Surrogate-model predictions

polar orthorhombic HfO2 (No. 29), Sc incorporated on the Hf sublattice complexed with B incorporated on the Hf sublattice | estimated HSE06 (remark: shallow levels aren't counted) | ε(+1/0) − Ev: 0.85 eV